Machine-learning estimates, not calculations

According to ML-predicted r²SCAN+rVV10, Be(0001) on a rock salt-structured VC(001) substrate (remark: this method has passed no lab check, and failed one on pairs that react) has a work of separation W_sep of 2.6 J/m^2.
According to ML-predicted r²SCAN+rVV10, TaO2(100) on NiAl(110) has a work of separation W_sep of 1.22 J/m^2.
At the ML-predicted r²SCAN+rVV10 level, Bi2Al4O9(010) on SrN2O6(110) shows a work of separation W_sep of 0.3 J/m^2.
According to ML-predicted r²SCAN+rVV10, FeSn(0001) on CaF2(111) (remark: this method failed a lab check: work of separation) has a work of separation W_sep of 0.26 J/m^2.
At the ML-predicted r²SCAN+rVV10 level, Fm-3m Cu(111) on I4/mcm Fe2B(211) shows a work of separation W_sep of 3.61 J/m^2.
According to ML-predicted r²SCAN+rVV10, Cs2PtCl6(111) on CaMg2Bi2(0001) has a work of separation W_sep of 0.56 J/m^2.
At the ML-predicted r²SCAN+rVV10 level, Pt2Ge3(100) on HfRu(110) shows a work of separation W_sep of 3.55 J/m^2.
At the ML-predicted r²SCAN+rVV10 level, PrPt2(111) on Mg2PN3(100) (remark: this method failed a lab check: work of separation) shows a work of separation W_sep of 2.04 J/m^2.
At the ML-predicted r²SCAN+rVV10 level, CaMg2Sb2(0001) on MgPdF6(01-12) shows a work of separation W_sep of 2.82 J/m^2.
According to ML-predicted r²SCAN+rVV10, YP(100) on Pt(111) has a work of separation W_sep of 2.82 J/m^2.
At the ML-predicted r²SCAN+rVV10 level, Pd4Se(110) on NiO(100) (remark: this method failed a lab check: work of separation) shows a work of separation W_sep of 1.66 J/m^2.
According to ML-predicted r²SCAN+rVV10, AgBr(110) on K3AuO(110) has a work of separation W_sep of 0.74 J/m^2.
At the ML-predicted r²SCAN+rVV10 level, TaIr3(100) on HoTl(100) shows a work of separation W_sep of 4.79 J/m^2.
At the ML-predicted r²SCAN+rVV10 level, I4/mmm Pt2Si(112) on Pm-3n W(110) shows a work of separation W_sep of 4.3 J/m^2.
According to ML-predicted r²SCAN+rVV10, PtCoO2(01-12) on Ag2SiO3(010) (remark: this method failed a lab check: work of separation) has a work of separation W_sep of 1.18 J/m^2.
According to ML-predicted r²SCAN+rVV10, P42/mnm NiF2(110) on F-43m AlP(110) has a work of separation W_sep of 1.21 J/m^2.
At the ML-predicted r²SCAN+rVV10 level, TiRu(100) on ScAl3(100) shows a work of separation W_sep of 5.02 J/m^2.
At the ML-predicted r²SCAN+rVV10 level, C2/c Li3TaO4(001) on Fm-3m SrF2(110) shows a work of separation W_sep of 0.96 J/m^2.
According to ML-predicted r²SCAN+rVV10, SrF2(110) on cubic CuI(100) has a work of separation W_sep of 0.33 J/m^2.
According to ML-predicted r²SCAN+rVV10, Bi(0001) on SrBiO3(011) (remark: this method failed a lab check: work of separation) has a work of separation W_sep of 0.52 J/m^2.
At the ML-predicted r²SCAN+rVV10 level, TiC(100) on SrMg2Bi2(10-11) (remark: this method failed a lab check: work of separation) shows a work of separation W_sep of 0.84 J/m^2.
At the ML-predicted r²SCAN+rVV10 level, Cr2AlC(0001) on RbCaF3(100) (remark: this method failed a lab check: work of separation) shows a work of separation W_sep of 0.62 J/m^2.
At the ML-predicted r²SCAN+rVV10 level, R3m CsGeI3(11-20) on R-3 CaSnO3(01-12) shows a work of separation W_sep of 0.54 J/m^2.
At the ML-predicted r²SCAN+rVV10 level, MnAl(001) on Cu(111) shows a work of separation W_sep of 3.14 J/m^2.
According to ML-predicted r²SCAN+rVV10, TiB(101) on Nb3Ge(111) has a work of separation W_sep of 4.85 J/m^2.
At the ML-predicted r²SCAN+rVV10 level, SrBi2Ta2O9(100) on SnF3(100) shows a work of separation W_sep of 0.81 J/m^2.
At the ML-predicted r²SCAN+rVV10 level, t-ZrO2(100) on Bi12SiO20(110) shows a work of separation W_sep of 1.47 J/m^2.
At the ML-predicted r²SCAN+rVV10 level, As(0001) on LaBi(100) shows a work of separation W_sep of 0.61 J/m^2.
At the ML-predicted r²SCAN+rVV10 level, RuAl(110) on a SiO2(100) (rutile type) substrate (remark: this method failed a lab check: a work of adhesion's change between two substrates) shows a work of separation W_sep of 0.5 J/m^2.
According to ML-predicted r²SCAN+rVV10, Mg(0001) on an anti-CdI2-structured Ta2C(0001) substrate (remark: this method has passed no lab check, and failed one on pairs that react) has a work of separation W_sep of 3.09 J/m^2.
At the ML-predicted r²SCAN+rVV10 level, MoN(10-10) on Ni3Sn4(001) shows a work of separation W_sep of 2.2 J/m^2.
According to ML-predicted r²SCAN+rVV10, TaC(100) on Co2MnGe(100) has a work of separation W_sep of 3.52 J/m^2.